ML-r2SCAN meta-GGA gives LaMg2Pd (space group P4/mmm) a plasma frequency of 4.35 eV.